compound & space group & system & method & remark & result \\
\hline
1L-h-BN/ZrSiSe interface & - & - & ML-r2SCAN+rVV10 & - & work of separation without relaxation 0.27 J m-2 \\
Hg0.3125Cd0.6875S/AlSb on InP(001) & - & - & ML-HSE06 + spin-orbit coupling & this method failed a lab check & CBO (AlSb − Hg$_{0.3125}$Cd$_{0.6875}$S) 1.16 eV \\
Ni$_3$Sn$_4$W$_3$O$_{20}$ & #13 & - & ML-HSE06, on the structure from r2SCANh & - & ε$_∞$ (HSE06) 4.45 \\
In$_{0.8125}$Al$_{0.1875}$As$_{0.625}$P$_{0.375}$/InAs$_{1-x}$P$_x$ (x = 0.625) heterojunction, (001) orientation, at the in-plane lattice constant of InP & - & - & ML-HSE06 + spin-orbit coupling & this method failed a lab check & CBO (InAs$_{0.375}$P$_{0.625}$ − In$_{0.8125}$Al$_{0.1875}$As$_{0.625}$P$_{0.375}$) -0.14 eV \\
Ti$_5$Si$_3$(10$\bar{1}$0) on top of GaP(110) & - & - & ML-r2SCAN+rVV10 & this method failed a lab check & work of separation 2.92 J m-2 \\
amorphous La39Ti27Al27Hf7 oxide & - & - & ML-r2SCAN+rVV10 & a learned potential made the glass & energy of formation from the elements -3.54 eV per atom \\
Sc3TiN4 & Pm-3m & neutral N vacancy, N-rich & ML-DFT (r2SCAN) & - & E$_{form}$ 3.88 eV \\
Bi(0001)/ZnTiO$_3$(0001) (ilmenite structure) interface & - & - & ML-r2SCAN+rVV10 with HSE06 band edges & - & n-type Schottky barrier height 2.25 eV \\
ZnSiN$_2$(010) on top of ZnGeN$_2$(010) & - & - & ML-r2SCAN+rVV10 & this method failed a lab check & work of separation 4.58 J m-2 \\
Ba$_9$La$_2$S$_{12}$ & #12 & - & ML-r2SCAN and r2SCAN+rVV10 & - & static dielectric constant κ 13.4 \\
K$_3$VO$_2$S$_2$ & #44 & - & ML-hybrid DFT (HSE06) & - & estimated VBM–CBM gap 3.44 eV \\
BeTiO$_3$ & #160 & O self-interstitial (O$_\text{i}$) & ML-hybrid DFT (HSE06) & further charges may be stable & ε(+/0) − E$_v$ 1.34 eV \\
TaWC & #156 & - & ML-DFT (r2SCAN) & - & estimated VBM–CBM gap 0.00 eV \\
amorphous Ca$_{0.7}$Sc$_{0.3}$O$_{1.15}$/1L-WSe$_2$ insulator-semiconductor interface & - & - & ML-r2SCAN with hybrid band edges & a learned potential made the glass; this method failed a lab check & CBO (barrier for electrons) 2.72 eV \\
ZnMoN$_2$ & #186 & neutral N vacancy (VN), in the nitrogen-rich limit & ML-DFT (r2SCAN) & - & E$_{form}$ 2.60 eV \\
Os(0001)/NbB(010) (CrB structure) interface & - & - & ML-r2SCAN+rVV10 & this method failed a lab check & work of separation 5.26 J m-2 \\